# Estimates from a network trained on simulations for possibly hypothetical materials (not calculations)

| Crystal | Functional | Remark | n-type Schottky barrier height [eV] |
|---|---|---|---|
| PdBi$_2$/ML BiOI junction | ML-r2SCAN+rVV10 with HSE06 band edges | this method failed a lab check | -0.48 |
| Ir (111)/ML GaTe junction | ML-r2SCAN+rVV10 with HSE06 band edges | this method failed a lab check | 0.82 |
| Ti$_2$CCl$_2$/ML WSSe (S side down) junction | ML-r2SCAN+rVV10 with HSE06 band edges | this method failed a lab check | 0.72 |
| NiSi$_2$ (111)/ML GaS junction | ML-r2SCAN+rVV10 with HSE06 band edges | this method failed a lab check | 0.97 |
| Td-MoTe$_2$/ML ZrS$_2$ junction | ML-r2SCAN+rVV10 with HSE06 band edges | this method failed a lab check | 0.27 |
| monolayer ZrS2 on TaS2 | ML-r2SCAN+rVV10 with HSE06 band edges | this method failed a lab check | 1.03 |
| 1T-TaS$_2$/ML PdSe$_2$ junction | ML-r2SCAN+rVV10 with HSE06 band edges | this method failed a lab check | 1.43 |
| NiAl (110)/ML Bi$_2$Se$_3$ junction | ML-r2SCAN+rVV10 with HSE06 band edges | this method failed a lab check | -0.71 |
| Ni (111)/ML SnSe junction | ML-r2SCAN+rVV10 with HSE06 band edges | this method failed a lab check | 0.59 |
| Pt (100)/ML PtTe$_2$ junction | ML-r2SCAN+rVV10 with HSE06 band edges | this method failed a lab check | 1.00 |
| Ta (110)/ML GaSe junction | ML-r2SCAN+rVV10 with HSE06 band edges | this method failed a lab check | 1.61 |
| Ag (100)/ML ZrS$_3$ junction | ML-r2SCAN+rVV10 with HSE06 band edges | this method failed a lab check | 0.09 |
| Ca$_2$N/ML BiOI junction | ML-r2SCAN+rVV10 with HSE06 band edges | this method failed a lab check | -0.73 |
| monolayer ZrSe3 on TaSe2 | ML-r2SCAN+rVV10 with HSE06 band edges | this method failed a lab check | 0.90 |
| NiTe$_2$/ML GaS junction | ML-r2SCAN+rVV10 with HSE06 band edges | this method failed a lab check | 0.98 |
| graphite/ML α-In$_2$Se$_3$ (octahedral In down) junction | ML-r2SCAN+rVV10 with HSE06 band edges | this method failed a lab check | -0.17 |
| Cu (111)/ML BiOCl junction | ML-r2SCAN+rVV10 with HSE06 band edges | this method failed a lab check | -0.25 |
| monolayer WSi2N4 on TaN(110) | ML-r2SCAN+rVV10 with HSE06 band edges | this method failed a lab check | 0.46 |
| Tl (10$\bar{1}$0)/ML ZrNCl junction | ML-r2SCAN+rVV10 with HSE06 band edges | this method failed a lab check | 0.13 |
| Ti$_3$C$_2$Cl$_2$/ML GaSe junction | ML-r2SCAN+rVV10 with HSE06 band edges | this method failed a lab check | 1.24 |
| ZrSiSe/ML SnO junction | ML-r2SCAN+rVV10 with HSE06 band edges | this method failed a lab check | 2.33 |
| monolayer MoTe2 on Pd(100) | ML-r2SCAN+rVV10 with HSE06 band edges | this method failed a lab check | 0.86 |
| monolayer PtTe2 on PdTe2 | ML-r2SCAN+rVV10 with HSE06 band edges | this method failed a lab check | 0.67 |
| VS$_2$/ML MoSSe (Se side down) junction | ML-r2SCAN+rVV10 with HSE06 band edges | this method failed a lab check | 1.66 |